Estimates, from a fitted model

Columns: ML-estimated formation enthalpy [eV/at.]; ML-estimated average volume per atom [Å³]
AcI3: -1.88, 40.7
Rb2ThSi3SnTe10: -0.62, 35.6
AsPo: -0.03, 28.4
UWO6: -2.66, 16.19
O4CaU: -3.44, 13.30
ytterbium uranium oxide Yb2U3O12 (C2/c): -3.46, 14.23
uranium boride U3B8: -0.57, 11.27
rubidium thorium fluoride Rb3ThF7: -3.65, 19.66
thorium titanium sulfide ThTi2S6 (C2/m): -1.68, 21.0
uranium lanthanum sulfide ULa6S12: -2.30, 24.1
KNa2UFeO6: -2.46, 14.17
PuSc2Te3Se2: -1.54, 26.9
ThAl4: -0.35, 20.7
thorium silicide Th5Si3: -0.72, 25.9
thorium tin arsenide ThSn6As6: -0.31, 25.1